Predictions of a model fitted to DFT for known or invented materials.

Compound & Method & Remark & Ideal work of separation [J m⁻²] \\
\hline
Ag(111)/Mo-terminated cubic perovskite-structured SrMoO3(001) stack & ML-r2SCAN+rVV10 & this method failed a lab check & 1.3 \\
Ni(111)/FeSi-structured CoSi(001) stack & ML-r2SCAN+rVV10 & this method failed a lab check & 4.1 \\
Ag(111)/M′-fergusonite-structured YTaO4(010) stack & ML-r2SCAN+rVV10 & this method failed a lab check & 0.5 \\
CuZn(110)/X2 oxyorthosilicate-structured Y2SiO5(001) stack & ML-r2SCAN+rVV10 & this method failed a lab check & 0.9 \\